Calculated results with some random noise added

According to approximate HSE06, the first-neighbour pair formed by the La_Hf substitutional defect and the Ta_Hf substitutional defect in polar orthorhombic HfO2 (remark: some electrons of La_Hf–Ta_Hf(-5) may be the host's own; La_Hf–Ta_Hf(-5) may not be converged; some electrons of Ta_Hf(-4) may be the host's own) has a binding energy (positive if they attract) (La_Hf(-1) + Ta_Hf(-4) → La_Hf–Ta_Hf(-5)) of -0.76 eV.